Machine-learning estimates, not calculations

* MoB(001) on BeF2(10-11): surrogate r2SCAN+rVV10 (remark: this method failed a lab check: work of separation) work of separation 0.75 J/m²